Output of a DFT surrogate for materials that may not exist (not simulated directly)

Compound; Space group; System; Theory; Remark; Result
Pd5PtSn4; No. 2; -; ML-DFT (r2SCAN); -; bulk modulus 134 GPa
CoAs2O6; P-31m; (10-12) surface, from the bulk band edges; ML-r2SCAN+U; -; ionization energy 7.9 eV
Y2Mn2O3S2; No. 139; -; ML-r2SCAN and PBEsol+U; -; static dielectric constant 36
Pb(001) on Ti-ended CaTiO3(010) (orthorhombic perovskite structure); -; -; ML-r2SCAN+rVV10; this method failed a lab check; work of separation 0.5 J/m²
columbite-type CaNb2O6; -; (010) surface plane; ML-r2SCAN+rVV10; -; surface energy 1.1 J/m²
MgZn7Si8Mo8; No. 156; (0001) surface plane; ML-DFT (r2SCAN); -; work function 4.0 eV
junction between Zn0.625Mg0.375S0.5625Se0.4375 and gallium arsenide, strained to GaAs (001); -; -; ML-HSE06 + SOC; this method failed a lab check; hole barrier from the first layer into the second -1.5 eV
1L tin diselenide in contact with iridium(111); -; -; ML-r2SCAN+rVV10 with HSE06 band edges; this method failed a lab check; electron barrier 0.1 eV
ZnAl4SnAs6; No. 122; (110) surface plane; ML-DFT (r2SCAN); -; ionization energy 5.4 eV
Sr2Se2O6; P21/c; (11-1) surface, from the bulk band edges; ML-hybrid DFT (HSE06); -; ionization energy 7.0 eV
Zr2RhPt; Pmc21; -; ML-DFT (r2SCAN); -; plasma frequency 3.2 eV
R32 Ni3S2(21-31) on R-3c Al2O3(0001); -; -; ML-r2SCAN+rVV10; this method failed a lab check; work of separation 0.8 J/m²
Li2SiTeO6; No. 146; (02-21) surface plane; ML-DFT (r2SCAN); -; ionization energy 6.7 eV
monolayer Bi2Se3 on Al(100); -; -; ML-r2SCAN+rVV10 with HSE06 band edges; this method failed a lab check; electron barrier -0.8 eV
Ca4SrF10; I4/m; (001) surface, from the bulk band edges; ML-DFT (r2SCAN); -; ionization energy 7.9 eV
Na3Li3CdCl8; No. 166; -; ML-DFT (r2SCAN); -; electron effective mass 0.6 electron masses
LuTaO4; No. 88; -; ML-DFT (r2SCAN); -; electronic permittivity 4.4
Ac3Y3Ti2Cu2F30; No. 5; -; ML-DFT (r2SCAN); -; formation energy -3.8 eV per atom
La2O3; No. 62; hydrogen interstitial, at the allowed chemical potentials that minimize its formation energy; ML-r2SCAN with HSE06 band edges; further charges may be stable; formation energy with Fermi level in mid gap 0.2 eV
amorphous Sb47Ta28Y13La12 oxide; -; -; an ML model of a learned potential; -; density 5.6 g/cm³
Ca2MgO3; No. 194; lithium at the oxygen position; ML-r2SCAN with HSE06 band edges; further charges may be stable; transition level above valence band (0/-1) 4.6 eV
K2Fe5TeSe4O20; No. 164; -; ML-r2SCAN+U; -; bulk modulus 65 GPa
HfSr on amorphous HfO2; -; -; ML-DFT (r2SCAN); "a learned potential made the glass; this method failed a lab check"; effective work function 3.3 eV
a-SiO2/(Zn,Y)O_x/a-HfO2 (Zn:Y = 75:25 in the interlayer); -; -; ML-DFT (r2SCAN); "a learned potential made the glass; this method failed a lab check; the HfO2 is largely crystalline"; threshold shift -0.35 V